Rough figures, taken from calculations and perturbed at random.

The entry for a P–Be defect pair (P_C–Be_Si) in 4H-SiC records the approximate r²SCAN pair binding energy (energy released on pairing) for Be_Si²⁻ + P_C⁺ ⇌ (Be_Si-P_C)⁻ as 1.96 eV.
As for a Li–Al defect pair (Li_Zn–Al_Zn) in zincblende ZnSe, the pair binding energy (energy released on pairing) for neutral pair from neutral constituents with approximate HSE06 comes out at about 2.7 eV.
For the partition energy E_part (in In₀.₅Al₀.₅As − in In₀.₅Ga₀.₅As) of S in place of As at the interface of In0.5Al0.5As on In0.5Ga0.5As(001) (1.44×10¹⁴ per cm²), approximate HSE06 yields 0.02 eV.
Estimated metastable (3+/4+) transition level above the valence band for a Cu–S defect pair (Cuᵢ–S_O) in monoclinic HfO₂ (No. 14) (remark: a level of S_O–Cu_i may be missing) (approximate r²SCAN): 1.1 eV.
